The numbers that follow are not calculations or measurements: all are machine-learned estimates of what the specified method would give. Some random noise has been added.

Result for a single Sb atom replacing Al adjacent to a vacant N site in wurtzite AlN, ML-HSE06 level, neutral binding energy (referenced to the two isolated neutral defects, positive if pairing is favoured): 2.8 eV.
With exchange and correlation described by ML-HSE06, the binding energy (energy released when two neutral defects form a neutral pair) for Pt at an interstitial site immediately neighbouring Ca occupying one B site in zinc-blende BAs is about 3.5 eV.
According to ML-HSE06, the binding energy (neutral pair relative to its separate neutral parts, positive if bound) for an extra vanadium atom on the monolayer adjacent to a single Bi atom replacing Se in monolayer MoSe2 equals 1.8 eV.
Note that the ML-HSE06 binding energy for a complex of the Hf_Mo substitutional defect and Re on the Mo sublattice at nearest-neighbour separation in bulk 2H-MoS2 (remark: all defects neutral) is 0.0 eV.
At the ML-HSE06 level, the neutral complex binding energy for the first-neighbour pair formed by the Pd_i defect and Ta on the B sublattice in bulk hexagonal BN is 2.0 eV.
The predicted pair binding energy (energy of the isolated neutral defects minus that of the neutral pair) for a pair of adjacent defects in SiC (P63mc) comprising the Co_Si substitutional defect and the V_Si defect, using ML-HSE06, is 1.3 eV.
In ML-HSE06, the binding energy (neutral pair relative to its separate neutral parts, positive if bound) associated with a complex of interstitial Cu and a vacancy on the Ce sublattice at nearest-neighbour separation in fluorite CeO2 is about 4.84 eV.
Question: For one P atom in place of a host Zr atom next to the B_i defect in zircon, ZrSiO4, what is the neutral complex binding energy in ML-HSE06? Answer: 5.17 eV.
If you need the pair dissociation energy (energy needed to split the neutral pair into isolated neutral defects) for a pair of adjacent defects in GeO2 (P42/mnm) comprising the Zr-on-Ge substitution and the Mg_Ge substitutional defect, ML-HSE06 gives 0.7 eV.
Property: neutral binding energy (referenced to the two isolated neutral defects, positive if pairing is favoured); system: zinc-blende BAs with one Ca atom in place of a host B atom sitting right next to interstitial N; ML-HSE06 value: about 1.5 eV.
Within the ML-HSE06 approximation, the neutral complex binding energy for the Bi-on-Sb substitution in the first coordination shell of the Au-on-Ga substitution in zinc-blende GaSb takes the value about -0.07 eV.
Property: binding energy (separated minus paired, all defects neutral); system: the 1NN complex of one Fe atom adsorbed on the sheet with one Ca atom in place of a host Te atom in monolayer MoTe2; ML-HSE06 value: 1.2 eV.
For the binding energy (separated minus paired, all defects neutral) of the Li_i defect and a single Cl interstitial side by side in wurtzite BeO, ML-HSE06 yields 4.8 eV.
The short answer is that the ML-HSE06 binding energy (energy released when two neutral defects form a neutral pair) for Hf occupying one Al site adjacent to P at a site normally held by Al in AlAs is about 0.71 eV.
